Learned estimates of DFT results for possibly hypothetical materials (not simulated directly).

ML-DFT (r2SCAN) run on PrIr2Ge2 (#129) finished: solar absorptance of an opaque sample = 44 %